Estimates, from a fitted model

For each compound: ML-estimated bulk modulus [GPa]; ML-estimated formation enthalpy [eV/at.]; ML-estimated linear expansion coefficient [10⁻⁶ K⁻¹]; ML-estimated thermal conductivity [W/(m K)]; ML-estimated volume per atom [Å³]
intermetallic Ir₀.₁₉Rh₀.₈₁ is 284 0.00 8.0 133 13.8
PtF (platinum fluoride) is 81 -0.65 13.2 30.4 14.4
YCd₃Sb₃ (yttrium cadmium antimonide) is 45.1 -0.40 12.6 1.68 29
SrY4Sn8C3N14 is 72 -0.53 9.6 2.88 16.5
Ta3Te4 is 56 -0.42 12.2 1.81 26
Ta₀.₁W₀.₉B (tantalum tungsten boride) is 358 -0.42 5.8 35.9 10.4
SiTe2PbSe is 27.6 -0.34 13.9 0.51 30
BeGa2O4 is 210 -2.52 7.6 13.2 9.2
CeInGe (cerium indium germanide) is 66 -0.68 15.9 1.94 25
AuNO₃ is 20.4 -0.09 27.5 1.36 14.0
TbVSe₄ (terbium vanadium selenide) is 53 -1.22 11.7 1.56 24
Ca2TaRhO6 is 176 -2.79 9.1 3.39 11.6
Sr0.02Ca0.98CO3 [Pnma] is 69 -2.53 21.9 1.66 11.8
CaBa₂Si₂O₇ is 89 -3.41 11.4 1.78 15.1
RbSrCd₄Sb₄ (rubidium strontium cadmium antimonide) [P4/mmm, No. 123] is 31.1 -0.43 23.6 0.77 31
Ti(CuO2)2 is 110 -1.87 9.5 3.55 10.8
Al₃Dy₂I₉Cl₆ is 11.1 -1.51 26.3 0.60 38
intermetallic Co₄MnPt₃ is 210 -0.20 11.9 65 13.1
Ba2Ta2O7 is 106 -3.31 10.7 1.75 14.5
Nb₂MnSr₂Ba₆O₁₄ is 106 -3.08 11.5 1.33 16.0
Fe3Pb2I10 is 15.9 -0.47 22.9 0.62 36
CoCaOSe is 61 -1.75 12.0 2.99 18.3
As₃NiSe₆ is 30.0 -0.20 16.9 2.02 23
YbVS₄ (ytterbium vanadium sulfide) is 55 -1.35 11.8 1.90 21